Surrogate-model predictions

Task: estimate the ML-predicted HSE result for Mn hopping between interstitial positions in cuprite cuprous oxide (4+ charge state).
Answer: migration barrier 0.81 eV

Task: estimate the ML-estimated HSE result for La on O's site next to a vacancy of La in hexagonal La2O3 [P-3m1] (remark: shallow levels aren't counted).
Answer: (0/2-) charge transition level above the VBM 3.78 eV

Task: estimate the ML-HSE result for a defect pair of a vanadium interstitial and a H interstitial in germanium (Ge) (remark: shallow levels aren't counted).
Answer: (1+/0) charge transition level above the VBM 0.43 eV

Q: What does surrogate r²SCAN give for vacancy-mediated K diffusion on the Nb sublattice in niobium (Nb)?
A: The migration barrier is 1.45 eV.